a-(Y₂O₃)₀.₃₃₁(La₂O₃)₀.₂₈₂(ZnO)₀.₃₈₇ | ML-r²SCAN with HSE06's shift (remark: a learned potential made the glass; this method failed a lab check) | estimated Tauc band gap 4.53 eV